Estimates, from a fitted model

# ML-estimated T_m [K]; ML-estimated room-temperature thermal conductivity [W/(m K)]; ML-estimated Debye temperature θ_D [K]; ML-estimated highest optical mode frequency [cm-1]; ML-estimated volume modulus [GPa]
Ca3Ho4O9, 2385, 2.30, 420, 670, 120
Al2Ba2O5, 1987, 2.42, 390, 870, 100
Ga2Hg9P6Sb2, 682, 1.20, 170, 330, 53
Hf3H2O7, 1819, 3.81, 440, 1900, 160
Cl3Cu2K, 546, 0.423, 180, 250, 20
GdCa2K3Br10, 920, 0.68, 160, 210, 18
Mn2Ag, 1384, 35.7, 320, 250, 90
AgF13Ti3, 656, 1.15, 270, 740, 25